Surrogate-model predictions

Formula	Functional	Remark	Ideal work of separation [J/m^2]
tetragonal zirconium trialuminide (001) on a monoclinic zirconium triselenide (001) substrate	surrogate r2SCAN+rVV10	this method failed a lab check: work of separation	1.17
Pm-3n Mo3Ge(100) on P4/mbm KAlF4(001)	surrogate r2SCAN+rVV10	this method failed a lab check: work of separation	0.47
CsCl-type SmRh(100) on a cubic Pd₃Sn(111) substrate	surrogate r2SCAN+rVV10	-	3.25
tungsten(110) on a gallium nitride (11−20) substrate	surrogate r2SCAN+rVV10	this method failed its lab check	3.13
cubic FeCo(110) on a trigonal nickel ditelluride (0001) substrate	surrogate r2SCAN+rVV10	-	2.11
F-43m LiZnN(100) on Fd-3m C(100)	surrogate r2SCAN+rVV10	-	1.38
tetragonal copper dialuminide (101) on a tetragonal barium tritelluride (101) substrate	surrogate r2SCAN+rVV10	this method failed a lab check: work of separation	1.1
monoclinic CuAl(10-1) on a hexagonal Ta₃AlC₂(0001) substrate	surrogate r2SCAN+rVV10	-	3.83
monoclinic indium germanate (110) on a rhombohedral KPrO₂(0001) substrate	surrogate r2SCAN+rVV10	-	0.92
P63/m Ti3Se4(10-10) on Fm-3m LaH2(111)	surrogate r2SCAN+rVV10	-	1.45
Pt(111) on CoSi2(110) (fluorite structure)	surrogate r2SCAN+rVV10	this method has passed no lab check, and failed one on pairs that react	4.44
Pm-3n Nb3Ge(100) on I-42m Cu2ZnGeS4(001)	surrogate r2SCAN+rVV10	this method failed a lab check: work of separation	2.82
orthorhombic Pd₂B(010) on an anti-ThCr2Si2-type Gd₂BiO₂(001) substrate	surrogate r2SCAN+rVV10	-	2.66
bcc niobium(110) on an orthorhombic Ag₅SbS₄(010) substrate	surrogate r2SCAN+rVV10	this method failed a lab check: work of separation	3.02
fcc rhodium(110) on a rock-salt sodium iodide (100) substrate	surrogate r2SCAN+rVV10	this method failed a lab check: work of separation	0.86
cubic lanthanum dihydride (111) on an orthorhombic platinum silicide (100) substrate	surrogate r2SCAN+rVV10	-	2.71
Cr(110) on Ta-ended TaB2(0001) (aluminium diboride structure)	surrogate r2SCAN+rVV10	this method has passed no lab check, and failed one on pairs that react	5.01
P42/mnm MoO2(001) on P4/nmm HfSiS(001)	surrogate r2SCAN+rVV10	-	1.66
Pm-3m LuPd(100) on P63/mmc InGaO3(10-12)	surrogate r2SCAN+rVV10	this method failed a lab check: work of separation	4.48
pyrochlore bismuth iridate (110) on an AlB2-type yttrium disilicide (10-10) substrate	surrogate r2SCAN+rVV10	-	3.06
cubic MgPd(111) on a cubic zinc selenide (111)A substrate	surrogate r2SCAN+rVV10	this method failed a lab check: work of separation	1.33
orthorhombic ruthenium diantimonide (010) on a cubic cadmium selenide (110) substrate	surrogate r2SCAN+rVV10	-	0.93
cubic Co₂MnSi(110) on a monoclinic lead sesquioxide (100) substrate	surrogate r2SCAN+rVV10	this method failed a lab check: work of separation	1.79
orthorhombic nickel monosilicide (011) on an orthorhombic copper germanide (001) substrate	surrogate r2SCAN+rVV10	-	2.51
cubic cobalt disilicide (111) on a rock-salt mercury polonide (100) substrate	surrogate r2SCAN+rVV10	-	1.3
cubic Co₂MnGa(110) on a cubic scandium arsenide (100) substrate	surrogate r2SCAN+rVV10	-	2.3
P-3m1 BaMg2As2(0001) on Fm-3m SrCl2(111)	surrogate r2SCAN+rVV10	-	0.28
cubic YbHg(100) on a δ-ZnCl₂(100) substrate	surrogate r2SCAN+rVV10	this method failed a lab check: work of separation	1.75
fluorite-type PtIn₂(110) on a marcasite-type nickel diantimonide (101) substrate	surrogate r2SCAN+rVV10	-	1.41
hexagonal tungsten carbide (11-20) on a trigonal Ni₂In₃(10-10) substrate	surrogate r2SCAN+rVV10	-	3.4
rhombohedral Pt₂Te₃(0001) on a CsCl-type thorium monotelluride (111) substrate	surrogate r2SCAN+rVV10	-	1.84
Ibam Ba2ZnBi2(010) on P21/c TaON(100)	surrogate r2SCAN+rVV10	-	1.07